At the ML-r2SCAN with HSE06 band edges level, a Nb(Ag) center in AgNbO3 in R-3c (remark: further charges may be stable) shows a charge-state transition level (+1/0) referenced to the VBM of 2.88 eV. At the ML-HSE06 level, a Si(Ga) center in Ga7N8Sc in Cm (remark: further charges may be stable) shows a charge-state transition level (+1/0) referenced to the VBM of 3.36 eV. At the ML-DD-RSH-CAM level, a F(Se) center in FeLiO10Se4 in Pnc2 (remark: further charges may be stable) shows a charge-state transition level (+1/0) referenced to the VBM of 1.78 eV. According to ML-r2SCAN+rVV10 with HSE06 band edges, a Mg(Be) center in BeMgTe2 in R3m (remark: further charges may be stable) has a charge-state transition level (+1/0) referenced to the VBM of 0.01 eV. At the ML-HSE06 level, a F(O) center in Al4CO4 in Cmc21 (remark: further charges may be stable) shows a charge-state transition level (+1/0) referenced to the VBM of 4.55 eV. At the ML-HSE06 level, a Sr(Ag) center in AgCdCuS4Sn in I-4 (remark: further charges may be stable) shows a charge-state transition level (+1/0) referenced to the VBM of 1.13 eV. According to ML-DD-RSH-CAM, a Nd(Ca) center in Al2Ca2Hf2O9 in Pbcn (remark: further charges may be stable; 4f levels left out) has a charge-state transition level (+1/0) referenced to the VBM of 7.33 eV. According to ML-r2SCAN with HSE06 band edges, a N(O) center in O7Sr3Ti2 in I4/mmm (remark: further charges may be stable) has a charge-state transition level (+1/0) referenced to the VBM of 1.38 eV. According to ML-DD-RSH-CAM, a v(O) center in Ca3O9W2 in C2/c (remark: further charges may be stable) has a charge-state transition level (+1/0) referenced to the VBM of 4.85 eV. According to ML-r2SCAN with HSE06 band edges, a Cl(O) center in O7P2Th in Pca21 (remark: further charges may be stable) has a charge-state transition level (+1/0) referenced to the VBM of 4.25 eV. At the ML-HSE06 level, a Se(Sb) center in NiSbY in F-43m (remark: further charges may be stable) shows a charge-state transition level (+1/0) referenced to the VBM of 0.37 eV. At the ML-HSE06 level, a v(Ca) center in antarcticite (CaCl2·6H2O) (remark: further charges may be stable) shows a charge-state transition level (+1/0) referenced to the VBM of 1.07 eV.